Ca3MgMn3Cd9Te16 [R3]
functional: ML-r2SCANh
formation energy: -0.9 eV per atom